# Estimates from a network trained on simulations for known or invented materials (not calculations)

Compound, Symmetry, Method, Absorption cross section per unit volume of a small sphere in water from 700 to 1350 nm [μm²/μm³]
ScRh6Ge3Si, "P-6m2, hexagonal", ML-r²SCAN, 4.54